Estimates, from a fitted model

Columns: ML-estimated room-temperature thermal conductivity [W/(cm K)]; ML-estimated Debye θ [K]; ML-estimated highest phonon frequency [meV]; ML-estimated Young's modulus [GPa]
vanadium niobium sulfide V0.01Nb4.76S4, 0.107 384 50.0 190
Ba2Ni2O2SeTe, 0.0154 210 69.0 62
mercury phosphide HgP7, 0.0292 280 64.8 62
Li0.95Ag0.05Br (Fm-3m), 0.0113 246 22.7 36
Ge1 P1 Sr1, 0.093 301 45.5 80
yttrium neodymium vanadium oxide Y0.99Nd0.01VO4, 0.094 473 110 140
samarium aluminum oxide Sm3Al5O12, 0.083 638 107 260
Ag2 Ga10 Nd1 Rb1 S18, 0.0097 262 52.5 54
calcium erbium samarium oxide Ca4ErSm3O10, 0.0149 431 79.6 160
rubidium mercury sulfide Rb2Hg3S4, 0.0054 145 41.6 32
NbTe5, 0.121 159 29.9 43
lithium calcium oxide LiCaO, 0.450 435 61.9 55
GeBaS2, 0.0128 224 41.5 46
barium iron holmium selenide Ba2FeHoSe6, 0.0075 204 31.6 52
P1 Pd2, 0.151 199 43.1 64
BaBi2Te4, 0.0078 159 16.1 46
Au-Pd compound Au0.49Pd0.51, 1.41 216 20.7 120
barium aluminum gallium sulfide BaAlGaS4, 0.0157 273 61.7 54
copper magnesium selenide Cu0.33Mg0.67Se, 0.0198 246 35.0 51
Ga2 S1 Se3 Zn1, 0.0304 272 41.0 70
calcium iridium sulfide Ca3Ir2S7, 0.0319 277 47.2 78
barium indium palladium oxide BaIn2PdO5, 0.0269 343 83.0 140
ruthenium nitride RuN, 0.495 488 64.1 300
cerium iron oxide CeFeO3, 0.056 448 76.4 190
Zr-Re-In compound ZrReIn, 0.139 292 29.8 200
Sb2.4As0.6S2, 0.0096 216 37.2 48
Co2Ge0.22Si0.78, 0.108 475 51.1 250
aluminum technetium sulfide Al3TcS8, 0.0394 327 62.4 61
Ca1 Ge1 Mg1 O4, 0.0368 525 99.1 130
Ag2 Be1 S4 Si1, 0.0075 298 73.7 68
CuCo0.4Sn1.6S4, 0.0107 288 44.3 75